interface of In$_{0.1875}$Ga$_{0.8125}$As with In$_{0.5}$Ga$_{0.5}$As$_{0.125}$P$_{0.875}$ (substrate: GaAs(001)) by ML-HSE06+SOC (remark: this method failed a lab check) → barrier height for electrons going from In$_{0.1875}$Ga$_{0.8125}$As to In$_{0.5}$Ga$_{0.5}$As$_{0.125}$P$_{0.875}$ 0.3 eV
Al0.0625Ga0.9375As0.5Sb0.5/In0.875Ga0.125As0.5P0.5 on InP(110) by ML-HSE06+SOC (remark: this method failed a lab check) → barrier height for electrons going from Al$_{0.0625}$Ga$_{0.9375}$As$_{0.5}$Sb$_{0.5}$ to In$_{0.875}$Ga$_{0.125}$As$_{0.5}$P$_{0.5}$ -0.4 eV
In0.25Al0.5625Ga0.1875N/In0.25Al0.75N on GaN(0001) by ML-HSE06+SOC (remark: this method failed a lab check) → barrier height for electrons going from In$_{0.25}$Al$_{0.5625}$Ga$_{0.1875}$N to In$_{0.25}$Al$_{0.75}$N 0.2 eV
Zn0.0625Cd0.0625Mg0.875S/In0.3125Al0.6875As on GaAs0.5Sb0.5(001) by ML-HSE06+SOC (remark: this method failed a lab check) → barrier height for electrons going from Zn$_{0.0625}$Cd$_{0.0625}$Mg$_{0.875}$S to In$_{0.3125}$Al$_{0.6875}$As -0.1 eV
interface of Hg$_{0.3125}$Zn$_{0.5625}$Mg$_{0.125}$S with MgS (substrate: GaAs(001)) by ML-HSE06+SOC (remark: this method failed a lab check) → barrier height for electrons going from Hg$_{0.3125}$Zn$_{0.5625}$Mg$_{0.125}$S to MgS 1.3 eV
In0.375Al0.0625Ga0.5625P/Al0.9375Ga0.0625As0.375P0.625 on GaAs(001) by ML-HSE06+SOC (remark: this method failed a lab check) → barrier height for electrons going from In$_{0.375}$Al$_{0.0625}$Ga$_{0.5625}$P to Al$_{0.9375}$Ga$_{0.0625}$As$_{0.375}$P$_{0.625}$ -0.4 eV
interface of In$_{0.6875}$Ga$_{0.3125}$P with Al$_{0.5625}$Ga$_{0.4375}$As$_{0.4375}$Sb$_{0.5625}$ (substrate: InP(001)) by ML-HSE06+SOC (remark: this method failed a lab check) → barrier height for electrons going from In$_{0.6875}$Ga$_{0.3125}$P to Al$_{0.5625}$Ga$_{0.4375}$As$_{0.4375}$Sb$_{0.5625}$ 0.7 eV
interface of Al$_{0.875}$Ga$_{0.125}$N with In$_{0.0625}$Al$_{0.9375}$N (substrate: Al$_{0.1875}$Ga$_{0.8125}$N(0001)) by ML-HSE06+SOC (remark: this method failed a lab check) → barrier height for electrons going from Al$_{0.875}$Ga$_{0.125}$N to In$_{0.0625}$Al$_{0.9375}$N -0.2 eV
interface of Hg$_{0.4375}$Zn$_{0.5625}$S$_{0.625}$Se$_{0.0625}$Te$_{0.3125}$ with ZnSe$_{0.875}$Te$_{0.125}$ (substrate: GaAs(001)) by ML-HSE06+SOC (remark: this method failed a lab check) → barrier height for electrons going from Hg$_{0.4375}$Zn$_{0.5625}$S$_{0.625}$Se$_{0.0625}$Te$_{0.3125}$ to ZnSe$_{0.875}$Te$_{0.125}$ 0.9 eV
interface of CdSe with Zn$_{0.3125}$Mg$_{0.6875}$Te (substrate: CdS$_{0.5}$Te$_{0.5}$(001)) by ML-HSE06+SOC (remark: this method failed a lab check) → barrier height for electrons going from CdSe to Zn$_{0.3125}$Mg$_{0.6875}$Te 1.5 eV
interface of Zn$_{0.375}$Cd$_{0.625}$Se with Hg$_{0.25}$Mg$_{0.75}$S (substrate: InP(110)) by ML-HSE06+SOC (remark: this method failed a lab check) → barrier height for electrons going from Zn$_{0.375}$Cd$_{0.625}$Se to Hg$_{0.25}$Mg$_{0.75}$S 0.2 eV
interface of Zn$_{0.3125}$Cd$_{0.6875}$Se with In$_{0.75}$Ga$_{0.25}$As$_{0.5}$P$_{0.5}$ (substrate: InAs$_{0.1875}$P$_{0.8125}$(001)) by ML-HSE06+SOC (remark: this method failed a lab check) → barrier height for electrons going from Zn$_{0.3125}$Cd$_{0.6875}$Se to In$_{0.75}$Ga$_{0.25}$As$_{0.5}$P$_{0.5}$ 0.0 eV
interface of Al$_{0.375}$Ga$_{0.625}$N with In$_{0.125}$Al$_{0.125}$Ga$_{0.75}$N (substrate: AlN(0001)) by ML-HSE06+SOC (remark: this method failed a lab check) → barrier height for electrons going from Al$_{0.375}$Ga$_{0.625}$N to In$_{0.125}$Al$_{0.125}$Ga$_{0.75}$N -0.7 eV
interface of InAs with In$_{0.1875}$Al$_{0.8125}$As$_{0.75}$Sb$_{0.25}$ (substrate: In$_{0.75}$Al$_{0.25}$As(001)) by ML-HSE06+SOC (remark: this method failed a lab check) → barrier height for electrons going from InAs to In$_{0.1875}$Al$_{0.8125}$As$_{0.75}$Sb$_{0.25}$ 1.1 eV
interface of In$_{0.1875}$Al$_{0.6875}$Ga$_{0.125}$N with ZnO (substrate: GaN(0001)) by ML-HSE06+SOC (remark: this method failed a lab check) → barrier height for electrons going from In$_{0.1875}$Al$_{0.6875}$Ga$_{0.125}$N to ZnO -0.6 eV
interface of Al$_{0.3125}$Ga$_{0.6875}$P$_{0.8125}$Sb$_{0.1875}$ with AlAs$_{0.625}$P$_{0.375}$ (substrate: InP(110)) by ML-HSE06+SOC (remark: this method failed a lab check) → barrier height for electrons going from Al$_{0.3125}$Ga$_{0.6875}$P$_{0.8125}$Sb$_{0.1875}$ to AlAs$_{0.625}$P$_{0.375}$ 0.1 eV
interface of Al$_{0.375}$Ga$_{0.625}$Sb with InAs$_{0.9375}$Sb$_{0.0625}$ (substrate: In$_{0.875}$Al$_{0.125}$As(001)) by ML-HSE06+SOC (remark: this method failed a lab check) → barrier height for electrons going from Al$_{0.375}$Ga$_{0.625}$Sb to InAs$_{0.9375}$Sb$_{0.0625}$ -1.3 eV
interface of AlP with Al$_{0.625}$Ga$_{0.375}$P (substrate: Ge(110)) by ML-HSE06+SOC (remark: this method failed a lab check) → barrier height for electrons going from AlP to Al$_{0.625}$Ga$_{0.375}$P 0.2 eV
interface of GaAs$_{0.5}$Sb$_{0.5}$ with In$_{0.5}$Al$_{0.375}$Ga$_{0.125}$As (substrate: In$_{0.375}$Ga$_{0.625}$As(001)) by ML-HSE06+SOC (remark: this method failed a lab check) → barrier height for electrons going from GaAs$_{0.5}$Sb$_{0.5}$ to In$_{0.5}$Al$_{0.375}$Ga$_{0.125}$As -0.2 eV
GaAs0.6875Sb0.3125/Al0.5625Ga0.4375As0.5625P0.4375 on AlAs0.8125Sb0.1875(001) by ML-HSE06+SOC (remark: this method failed a lab check) → barrier height for electrons going from GaAs$_{0.6875}$Sb$_{0.3125}$ to Al$_{0.5625}$Ga$_{0.4375}$As$_{0.5625}$P$_{0.4375}$ 0.1 eV
GaAs0.375P0.625/In0.375Ga0.625As0.75P0.25 on GaP(001) by ML-HSE06+SOC (remark: this method failed a lab check) → barrier height for electrons going from GaAs$_{0.375}$P$_{0.625}$ to In$_{0.375}$Ga$_{0.625}$As$_{0.75}$P$_{0.25}$ -0.4 eV
Al0.8125Ga0.1875As/GaAs0.8125P0.1875 on InP(001) by ML-HSE06+SOC (remark: this method failed a lab check) → barrier height for electrons going from Al$_{0.8125}$Ga$_{0.1875}$As to GaAs$_{0.8125}$P$_{0.1875}$ -0.3 eV
interface of MgS$_{0.5625}$Se$_{0.4375}$ with ZnSe (substrate: Ge(110)) by ML-HSE06+SOC (remark: this method failed a lab check) → barrier height for electrons going from MgS$_{0.5625}$Se$_{0.4375}$ to ZnSe -0.5 eV
interface of Si$_{0.9375}$Sn$_{0.0625}$ with Si$_{0.65625}$Ge$_{0.21875}$Sn$_{0.125}$ (substrate: Ge(001)) by ML-HSE06+SOC (remark: this method failed a lab check) → barrier height for electrons going from Si$_{0.9375}$Sn$_{0.0625}$ to Si$_{0.65625}$Ge$_{0.21875}$Sn$_{0.125}$ 0.3 eV